Estimated by a model fitted to DFT

La(001) coating on baddeleyite-structured ZrO2(001); ML-r2SCAN+rVV10 (remark: this method failed a lab check: a work of adhesion's change between two substrates); work of separation 1.94 J/m²